Throughout this document, values are a machine-learned model's estimates of what the named functional would produce, not calculations or measurements. Some random noise has been added.

Evaluating the complex binding energy (neutral defects, positive if bound) for Se on O's site next to interstitial B in wurtzite BeO (P63mc) with ML-predicted HSE06 gives 0.12 eV.
In this work, the binding energy (positive if they attract) (between neutral defects) for indium replacing germanium paired with arsenic replacing oxygen in quartz-type GeO2 at the ML-predicted HSE06 level is about 2.4 eV.
Within ML-predicted r²SCAN+rVV10, the work of separation (relaxed separated slabs minus the joined interface, per unit area, with the impurity on its preferred side) for the interface between Ca (001) and WC-terminated W2C (110) containing an amount of chlorine equivalent to 2.00 ML (remark: this method has passed no lab check, and failed one on pairs that react) comes to 1.0 J m⁻².
ML-predicted r2SCAN predicts the interface segregation energy for an extra carbon atom between lattice sites at the boundary between Si (001) and a film of RuO2 (remark: an idealized interface) to be about -4.3 eV.
With the ML-predicted HSE06 functional, the E<sub>bind</sub> (neutral defects, energy cost of separating the pair) for the Cu<sub>Ga</sub>–Mn<sub>i</sub> center in zinc-blende gallium antimonide works out to about 1.7 eV.
Within ML-predicted HSE06, the E_bind (neutral pair from neutral constituents, positive means attraction) for the (Sr_Si–Sb_Ge) defect complex in zinc-blende SiGe (F-43m, no. 216, ordered alloy phase) comes to about 1.51 eV.
Result for Zn on a lattice site complexed with Pt at an interstitial site in α-germanium, ML-predicted HSE06 level, binding energy Eb for neutral pair from neutral constituents (positive = bound): 0.9 eV.
Note that the ML-predicted HSE06 E_bind for neutral pair from neutral constituents (isolated defects minus complex) for a titanium–tin defect pair (Ti_Hf–Sn_Hf) in HfSiO₄ (I4₁/amd, #141) is 1.4 eV.
The binding energy (positive if they attract) (between neutral defects) obtained with ML-predicted HSE06 for the complex formed by substitutional boron and ruthenium at an interstitial site in diamond-cubic Ge (Fd-3m) is about 1.33 eV.
The ML-predicted r2SCAN prediction for the work of separation of the Ta (110)-on-AlF3 (10-10) interface carrying 13.3 atoms/nm² of phosphorus (remark: not checked against measurements) is 0.03 J m⁻².
At the ML-predicted r2SCAN level, the dopant segregation energy (positive if the dopant prefers the semiconductor interior to every interface site) for selenium on the Si sublattice in the interfacial region of amorphous In0.9P0.1O1.6/Si (001) (remark: an idealized interface; a learned potential made the glass) is about -1.4 eV.
The ML-predicted r2SCAN data give the interface segregation energy (lowest-energy interface site minus semiconductor bulk site) for interstitial gold at the Si (110) face beneath a layer of Sn (white tin) (remark: an idealized interface) as -3.1 eV.
